Machine-learning estimates, not calculations

crystal  theory  remark  work of separation [J/m^2]
SrHCl (001)/NaRhO2 (10-14)  estimated r2SCAN+rVV10  -  0.32
Pm-3m LiTl(110) on P3221 SiO2(10-10)  estimated r2SCAN+rVV10  this method failed a lab check: work of separation  2.4
TiC (100)/NaInS2 (10-11)  estimated r2SCAN+rVV10  this method failed a lab check: work of separation  0.39
hexagonal GaN (11-20)/Bi2SiO5 (100)  estimated r2SCAN+rVV10  -  2.66
Nb5Te4 (110)/GdGaO3 (001)  estimated r2SCAN+rVV10  this method failed a lab check: work of separation  0.97
Sr3P2O8 (0001)/RuTe2 (111)  estimated r2SCAN+rVV10  -  0.4
YInO3 (10-10)/InGaSb2 (001) [zincblende (100)]  estimated r2SCAN+rVV10  -  1.19
I4/mmm SrGa4(112) on Fm-3m PbF2(110)  estimated r2SCAN+rVV10  this method failed a lab check: work of separation  0.75
P63/mmc C(0001) on I41/a CaWO4(001)  estimated r2SCAN+rVV10  this method failed a lab check: work of separation  0.31
NaTaO3 (001)–Bi (0001) interface  estimated r2SCAN+rVV10  this method failed a lab check: a work of adhesion's change between two substrates  0.33
P6/mmm MgB2(10-10) on Imm2 SrSi6N8(010)  estimated r2SCAN+rVV10  this method failed a lab check: work of separation  2.71
Au (111)/K2PtCl4 (001)  estimated r2SCAN+rVV10  this method failed a lab check: work of separation  0.25
Co2FeAl (111)/ZrNi3 (10-10)  estimated r2SCAN+rVV10  -  4.2
Ti-terminated Ti5Si3 (0001)–Rh (001) interface  estimated r2SCAN+rVV10  this method has passed no lab check, and failed one on pairs that react  5.59
P6/mmm TaB2(10-11) on P63/mmc Cr2AlC(0001)  estimated r2SCAN+rVV10  -  4.55
MgI2 (0001)/AgBr (111)  estimated r2SCAN+rVV10  -  0.26